{"formula": "Mg-B-Zr-O-N glass (cation ratio Mg:B:Zr = 59:25:16, N/(N+O) = 0.1)", "xc": "ML-r2SCAN+rVV10", "remark": "a learned potential made the glass", "formation energy [eV/atom]": -2.8}
{"formula": "Al–Si–N–H glass (39 at.% Al, 5 at.% Si, 22 at.% N and 34 at.% H, mass density 1.893 g cm⁻³)", "xc": "ML-r2SCAN+rVV10", "remark": "a learned potential made the glass", "formation energy [eV/atom]": -1.1}
{"formula": "tellurium titanium oxide glass (Te0.81Ti0.19O2)", "xc": "ML-r2SCAN+rVV10", "remark": "a learned potential made the glass", "formation energy [eV/atom]": -1.5}
{"formula": "Fe–B–P glass (60 at.% Fe, 27 at.% B and 13 at.% P)", "xc": "ML-r²SCAN", "remark": "a learned potential made the glass", "formation energy [eV/atom]": -0.1}
{"formula": "Ge–Te–Se glass (7 at.% Ge, 56 at.% Te and 37 at.% Se)", "xc": "ML-r2SCAN+rVV10", "remark": "a learned potential made the glass", "formation energy [eV/atom]": 0.1}
{"formula": "GeAlBMgOx glass (Ge:Al:B:Mg = 89:5:4:2)", "xc": "ML-r2SCAN+rVV10", "remark": "a learned potential made the glass", "formation energy [eV/atom]": -1.8}
{"formula": "Fe–Si–C–O glass (36 at.% Fe, 32 at.% Si, 26 at.% C and 6 at.% O, mass density 2.308 g cm⁻³)", "xc": "ML-r2SCAN+rVV10", "remark": "a learned potential made the glass", "formation energy [eV/atom]": 0.2}
{"formula": "amorphous Ge48Sn29Sb23 oxide", "xc": "ML-r2SCAN+rVV10", "remark": "a learned potential made the glass", "formation energy [eV/atom]": -1.6}
{"formula": "amorphous Se75Nb13Ge6Al6 oxide", "xc": "ML-r2SCAN+rVV10", "remark": "a learned potential made the glass", "formation energy [eV/atom]": -1.5}
{"formula": "amorphous Ga57Zn35In8 oxide", "xc": "ML-r2SCAN+rVV10", "remark": "a learned potential made the glass", "formation energy [eV/atom]": -1.8}
{"formula": "ScMgOx glass (Sc:Mg = 77:23)", "xc": "ML-r2SCAN+rVV10", "remark": "a learned potential made the glass", "formation energy [eV/atom]": -3.6}
{"formula": "As–Se–S glass (7 at.% As, 90 at.% Se and 3 at.% S)", "xc": "ML-r2SCAN+rVV10", "remark": "a learned potential made the glass", "formation energy [eV/atom]": 0.1}
{"formula": "amorphous Si37C35H28 at 2.568 g/cm³", "xc": "ML-r2SCAN+rVV10", "remark": "a learned potential made the glass", "formation energy [eV/atom]": 0.0}
{"formula": "non-crystalline Mo–Co–B (50 at.% Mo, 21 at.% Co and 29 at.% B)", "xc": "ML-r²SCAN", "remark": "a learned potential made the glass", "formation energy [eV/atom]": 0.0}
{"formula": "C–N–S glass (43 at.% C, 23 at.% N and 34 at.% S, mass density 2.852 g cm⁻³)", "xc": "ML-r2SCAN+rVV10", "remark": "a learned potential made the glass", "formation energy [eV/atom]": 0.1}
{"formula": "amorphous Si31Se69", "xc": "ML-r2SCAN+rVV10", "remark": "a learned potential made the glass", "formation energy [eV/atom]": -0.4}